| formula | symmetry | method | workfunction [eV] |
|---|---|---|---|
| YFe3Al2 (10-10) | P6/mmm, no. 191 | ML-DFT-r2SCAN | 3.52 |